Properties predicted by machine learning (not simulated directly).

Calculations on the (100) surface plane of Ca2GeSiN4 in I-4, tetragonal with ML-r2SCAN+rVV10 yield an ionization energy of 4.78 eV.
Calculations on GdInTeO6 in P321, trigonal with ML-DFT-r2SCAN yield an electronic part of the relative permittivity (εel) of 3.83.